ML estimates for real and hypothetical materials (not simulated directly).

Formula, Space group, System, Method, Antisite pair formation energy (nearby sites) [eV]
Ac3SiS2, Pmma, "S/Ac site exchange, charge: 0", ML-r2SCAN, 7.32
Li2PmTl, Pnnm, "Tl and Pm on each other's sites, charge: 0", ML-r2SCAN, 2.55